Surrogate-model predictions

We ran ML-predicted HSE06 on a vacant Si site directly beside an interstitial Fe atom in 4H-SiC (P63mc) and found that its neutral complex dissociation energy is 4.4 eV.